YAuIn5 in P4/mmm
functional: ML-r²SCAN
ρ: 8.36 g cm⁻³

MgSnSbAs in I2_12_12_1
functional: ML-r2SCAN+rVV10
F_vib including zero-point energy at 100 K: 22.3 meV per atom

Sr4SiTeSe in Pmm2
functional: ML-r2SCAN shifted to the HSE06 gap+SOC
refractive index extrapolated to infinite wavelength: 2.87

ZnGeSi2O6 in P2_1/c
functional: ML-r2SCAN+U
V/N: 13.1 Å³ per atom